Bi3O3(SbO4) in R3m
functional: ML-r2SCAN shifted to the HSE06 gap+SOC
Abbe number: 14.0

BiNiTaO5 in P-1
functional: ML-r2SCAN+U shifted to the HSE06 gap
Abbe number: 25.3

Na2AlF5 in C2/c
functional: ML-r2SCAN+U shifted to the HSE06 gap
Abbe number: 123

zirconium tetrafluoride in Pm
functional: ML-r2SCAN+U+rVV10 shifted to the HSE06 gap
Abbe number: 73

Cu2CdSc2O6 in P2_1/c
functional: ML-r2SCAN shifted to the HSE06 gap
Abbe number: 17.2

Sr2ZrO4 in P2_1/c
functional: ML-r2SCAN shifted to the HSE06 gap
Abbe number: 40.9

ordered Mg0.5Cd0.5Ag2SnBr8 in C2/c
functional: ML-r2SCAN+rVV10 shifted to the HSE06 gap
Abbe number: 10.5

H18C20Br3Cl3O12 in P-6c2
functional: ML-r2SCAN+rVV10 shifted to the HSE06 gap
Abbe number: 22.7

SrPtNb2O8 in P-3m1
functional: ML-r2SCAN shifted to the HSE06 gap
Abbe number: 23.8

Gd2O2(SO4) in C2/c
functional: ML-r2SCAN shifted to the HSE06 gap
Abbe number: 66

NaSc3OsO6 in R-3c
functional: ML-r2SCAN shifted to the HSE06 gap
Abbe number: 14.2

AgScF5 in Immm
functional: ML-r2SCAN shifted to the HSE06 gap
Abbe number: 10.3

C31H41BrCuN5O in P1
functional: ML-r2SCAN+rVV10 shifted to the HSE06 gap
Abbe number: 26.8

Ca2Y3BiO8 in Pnma
functional: ML-r2SCAN shifted to the HSE06 gap
Abbe number: 26.6

Cs5NbS4Br2 in Amm2
functional: ML-r2SCAN+rVV10 shifted to the HSE06 gap
Abbe number: 16.4

Ba11Th7W7CN32 in P1
functional: ML-r2SCAN shifted to the HSE06 gap
Abbe number: 11.0

CoVF5 in Immm
functional: ML-r2SCAN+U shifted to the HSE06 gap
Abbe number: 55.3

K3Ga6Hg6As7S30 in C2/c
functional: ML-r2SCAN+rVV10 shifted to the HSE06 gap
Abbe number: 11.2

CeY2Sc2O8 in P4_2/m
functional: ML-r2SCAN shifted to the HSE06 gap
Abbe number: 25.8

NbVO4F2 in P21
functional: ML-r2SCAN+rVV10 shifted to the HSE06 gap
Abbe number: 17.1

C2H10AlLa5N2S10 in Pc
functional: ML-r2SCAN+rVV10 shifted to the HSE06 gap
Abbe number: 16.2

SrCaSc2O5 in P21/m
functional: ML-r2SCAN shifted to the HSE06 gap
Abbe number: 39.6

C24H32CaN4S6 in P-1
functional: ML-r2SCAN+rVV10 shifted to the HSE06 gap
Abbe number: 18.5

LiSiO2 in P2/m
functional: ML-r2SCAN shifted to the HSE06 gap
Abbe number: 34.6

Rb2TiTl2Ag2Se3S4 in P-42_1c
functional: ML-r2SCAN+rVV10 shifted to the HSE06 gap
Abbe number: 6.4

Y2NiMnO6 in P2
functional: ML-r2SCAN shifted to the HSE06 gap
Abbe number: 11.4

PrNaOS in Pcca
functional: ML-r2SCAN shifted to the HSE06 gap
Abbe number: 20.6

RaTa2O6 in Fm-3m
functional: ML-r2SCAN shifted to the HSE06 gap
Abbe number: 22.4

ordered Cs0.4Na0.6H in C2/m
functional: ML-r2SCAN shifted to the HSE06 gap
Abbe number: 18.2

NaY(BH4)4 in C2221
functional: ML-r2SCAN shifted to the HSE06 gap
Abbe number: 47.3

BaCa2SeO6 in P2_1/c
functional: ML-r2SCAN shifted to the HSE06 gap
Abbe number: 42.4

La3PuO8 in Cmcm
functional: ML-r2SCAN shifted to the HSE06 gap
Abbe number: 12.7